The numbers that follow are not calculations or measurements: all are machine-learned estimates of what the specified method would give. Some random noise has been added.

The surrogate DFT-HSE06 result for the binding energy (positive if they attract) (between neutral defects) of interstitial Mn next to interstitial S in ZrSiO4 (I41/amd) is 3.1 eV.
Question: For a defect pair of a Sb substitutional on O and the Mo interstitial in zircon-type HfSiO4, what is the complex binding energy for neutral pair from neutral constituents (positive if bound) in surrogate DFT-HSE06? Answer: about 4.9 eV.
Note on interstitial Cu next to interstitial S in zinc-blende AlAs (F-43m): binding energy Eb for neutral pair from neutral constituents (energy cost of separating the pair) with surrogate DFT-HSE06 is about 1.4 eV.
If you need the binding energy (positive if they attract) (between neutral defects) for a defect pair of the Hf interstitial and the Pt interstitial (Hf_i–Pt_i) in InP (indium phosphide), surrogate DFT-HSE06 gives 1.2 eV.
Within the surrogate DFT-HSE06 approximation, the binding energy (positive if they attract) (between neutral defects) for B on Ti's site next to Ni on Ti's site in tetragonal SrTiO3 (I4/mcm) takes the value about 1.0 eV.
The table lists the surrogate DFT-HSE06 binding energy Eb (energy released on pairing) for neutral pair from neutral constituents for the Co–H complex (Co_i–H_i) in rhombohedral lanthanum aluminate (R-3c, no. 167) as 0.9 eV.
With the surrogate DFT-HSE06 functional, the binding energy Eb (> 0 is attractive) for neutral pair from neutral constituents for the W interstitial adjacent to the W interstitial (Wᵢ–Wᵢ) in cubic CaF₂ works out to 0.3 eV.
Entry for the fluorine-lithium pair (F_{i}–Li_{N}) in sinoite (Si2N2O): surrogate DFT-HSE06 E_bind (neutral defects, energy cost of separating the pair) = 3.10 eV.
Density functional theory with surrogate DFT-HSE06 puts the binding energy (positive if they attract) (between neutral defects) for a vacancy of S next to P on Zn's site in zinc-blende ZnS (F-43m) at about 3.0 eV.
For the binding energy (positive if they attract) (between neutral defects) of a complex of cobalt at the silicon position and nitrogen at the carbon position in 4H-silicon carbide, surrogate DFT-HSE06 yields 3.4 eV.
System: Ag_i–V_O in monoclinic zirconium oxide; functional: surrogate DFT-HSE06; binding energy for neutral defects (positive means attraction): 1.9 eV.
The surrogate DFT-HSE06 prediction for the E_b (neutral defects, positive = bound) of the Ga_B-Hf_B complex in c-BN is 0.6 eV.
